Machine-learning estimates, not calculations

- SiC (P6₃mc, #186), migration of the vanadium interstitial, 4H, charge state +3: surrogate r²SCAN migration barrier 2.92 eV
- beta-Si3N4 (P63/m), As on N's site next to P on Si's site: ML-estimated HSE (remark: shallow levels aren't counted) transition level (-3/-1) above Ev 4.96 eV
- bixbyite In₂O₃ (Ia3̄, #206), As–Ga complex (AsIn–GaIn): surrogate HSE (remark: shallow levels aren't counted) transition level (0/+2) above Ev 2.33 eV
- wurtzite BeO, Si–Si complex (SiBe–SiBe): ML-estimated HSE (remark: shallow levels aren't counted) transition level (0/+2) above Ev 6.2 eV
- A-La₂O₃, P–Fe complex (P_{La}–Feᵢ): ML-estimated HSE (remark: shallow levels aren't counted) transition level (-4/-3) above Ev 5.05 eV
- 2H-MoS₂ (P6₃/mmc, #194), Ti–Zn complex (TiMo–ZnMo): ML-estimated HSE (remark: shallow levels aren't counted) triple acceptor level (-3/-2) below Ec 0.22 eV
- zinc-blende CdTe (F4̄3m, #216), Na–F complex (Na_{Cd}–Fᵢ): ML-estimated HSE (remark: shallow levels aren't counted) acceptor ionization energy (-1/0) 0.56 eV
- ZnO (P6₃mc, #186), migration of the Co interstitial, wurtzite, charge state +3: estimated r²SCAN migration barrier 1.21 eV
- monoclinic Ga₂O₃, C–N complex (C_{O}–Nᵢ): ML-HSE binding energy of the complex (positive = bound) for C_{O}⁰ + Nᵢ⁰ -> (C_{O}–Nᵢ)⁰ 1.67 eV
- rutile GeO₂, Li–N complex (Liᵢ–Nᵢ): ML-estimated HSE binding energy of the complex (positive = bound) for Liᵢ⁺¹ + Nᵢ⁰ -> (Liᵢ–Nᵢ)⁺¹ 0.51 eV
- wurtzite AlN (P6₃mc, #186), Ge–Co complex (Ge_{Al}–Coᵢ): ML-HSE (remark: shallow levels aren't counted) double donor level (+1/+2) above Ev 3.68 eV
- zinc-blende InP, Fe–O complex (Feᵢ–Oᵢ): estimated HSE binding energy of the complex (positive = bound) for Fermi level in the middle of the gap 0.34 eV
- cubic BAs (F4̄3m, #216), Sc–Li complex (Sc_{B}–Liᵢ): ML-HSE binding energy of the complex (positive = bound) for Fermi level in the middle of the gap 0.4 eV
- ZrHfO₄ (Pc, #7), In–P complex (InZr–PHf), an ordered alloy: ML-estimated HSE binding energy of the complex (positive = bound) for neutral pair from neutral constituents 4.24 eV
- α-Al₂O₃, As–Hf complex (AsAl–HfAl): estimated HSE (remark: shallow levels aren't counted) transition level (+1/+3) above Ev 3.17 eV
- AlAs (F4̄3m, #216), migration of the Zr interstitial, zinc-blende, charge state +1: ML-estimated HSE migration barrier 2.13 eV
- diamond cubic Si (Fd-3m), interstitial K next to interstitial Na: ML-HSE binding energy of the complex (positive = bound) for Kᵢ⁺¹ + Naᵢ⁺¹ + e⁻ -> (Kᵢ–Naᵢ)⁺¹ -0.25 eV
- zinc-blende GaP (F-43m), C on Ga's site next to a vacancy of P: surrogate HSE (remark: shallow levels aren't counted) double acceptor level (-2/-1) above Ev 1.73 eV
- NiSi2 (Fm-3m), Ag migration by the vacancy mechanism, fluorite-type, on Si's site, paired with a vacancy of Si: ML-predicted r²SCAN migration barrier 1.79 eV
- alpha-quartz SiO₂ (P3₂21, #154), Al–O complex (Al_{Si}–Oᵢ): ML-estimated HSE binding energy of the complex (positive = bound) for Al_{Si}⁻¹ + Oᵢ⁻² -> (Al_{Si}–Oᵢ)⁻³ -1.47 eV
- monoclinic HfO₂, Y–Cr complex (Y_{Hf}–Crᵢ): ML-predicted HSE (remark: shallow levels aren't counted) acceptor ionization energy (-1/0) 4.03 eV
- Si₂N₂O (Cmc2₁, #36), migration of the Co interstitial, orthorhombic, charge state +3: surrogate HSE migration barrier 0.67 eV
- wurtzite GaN (P6₃mc, #186), Nb–H complex (Nb_{Ga}–Hᵢ): ML-predicted HSE (remark: shallow levels aren't counted) donor level (0/+1) above Ev 2.57 eV
- cassiterite (SnO₂), Cl–Li complex (Cl_{O}–Liᵢ): ML-HSE binding energy of the complex (positive = bound) for Cl_{O}⁺¹ + Liᵢ⁺¹ -> (Cl_{O}–Liᵢ)⁺² -0.26 eV
- 2H-WSe₂ (P6₃/mmc, #194), vacancy–K complex (V_{W}–Kᵢ): estimated HSE binding energy of the complex (positive = bound) for V_{W}⁰ + Kᵢ⁺¹ -> (V_{W}–Kᵢ)⁺¹ 0.46 eV
- fluorite CaF₂, Ba–Cu complex (Ba_{Ca}–Cuᵢ): ML-HSE (remark: shallow levels aren't counted) double donor level (+1/+2) above Ev 3.27 eV
- anatase TiO₂, pair made of a substitutional Te impurity at the O site and interstitial vanadium: surrogate HSE binding energy of the complex (positive = bound) for Te_{O}⁺⁵ + vanadiumᵢ⁺³ -> (Te_{O}–vanadiumᵢ)⁺⁸ -1.27 eV
- diamond (C), Cl–Cl complex (Clᵢ–Clᵢ): ML-HSE binding energy of the complex (positive = bound) for Clᵢ⁰ + Clᵢ⁺¹ -> (Clᵢ–Clᵢ)⁺¹ 1.85 eV
- Sc₂O₃ (Ia3̄, #206), migration of the Cu_{Sc}–V_{Sc} pair, bixbyite, charge state -4: surrogate r²SCAN migration barrier 2.22 eV
- monoclinic ZrO₂, Cd–Y complex (CdZr–YZr): surrogate HSE binding energy of the complex (positive = bound) for Cd_{Zr}⁰ + Y_{Zr}⁻¹ -> (Cd_{Zr}–Y_{Zr})⁻¹ 0.52 eV
- GaAs (F4̄3m, #216), migration of the O interstitial, zinc-blende, charge state 0: ML-predicted r²SCAN migration barrier 1.94 eV
- α-SnO (P4/nmm, #129), F–S complex (FO–SO): surrogate HSE binding energy of the complex (positive = bound) for F_{O}⁺¹ + S_{O}⁰ -> (F_{O}–S_{O})⁺¹ 0.07 eV